* ordered Cs0.75K0.25TlSnF6 [Cc, No. 9]: ML-r2SCAN+rVV10 electron mass (along c) 1.51 m_e
* Y2ZnGa3 [P2_12_12_1, No. 19]: ML-DFT (r2SCAN) resistivity times mean free path along worst axis 25.4 ×10⁻¹⁶ Ω m²
* In0.5Ga0.5As/AlSb on GaAs(001): ML-HSE06+SOC estimated first layer's gap 0.77 eV
* ordered Sr0.5Ca1.5Cu [C2/m, No. 12]: ML-DFT (r2SCAN) interband ε2 (0.5 eV) 82
* C11H10N2O5Se [P-1, No. 2]: ML-r2SCAN+SOC r2SCAN gap with the coupling 2.29 eV
* FrSnP [R3m, No. 160]: ML-r2SCAN shifted to the HSE06 gap+SOC refractive index at 589 nm (across c) 3.90
* ordered RuAs1.5P0.5 [Pm, No. 6]: ML-DFT (r2SCAN) hole polaron binding 9.8 meV
* LaAlGa [C2/m, No. 12]: ML-DFT (r2SCAN) resistivity times mean free path along worst axis 33.2 ×10⁻¹⁶ Ω m²
* Sc11Co20NbO48 [F222]: ML-DFT (r2SCAN) volume 9.80 Å³ per atom
* La2MgFeO6 [P-1]: ML-r2SCAN+U shifted to the HSE06 gap estimated onset above band gap 0.261 eV
* Mg3RhCr2Ga3 [P-62m, No. 189]: ML-DFT (r2SCAN) wavelength (dip in reflectance) 471 nm
* Mn2V11Ni3Ge6O31 [Immm]: ML-r2SCAN+U log moment slope with log volume 0.23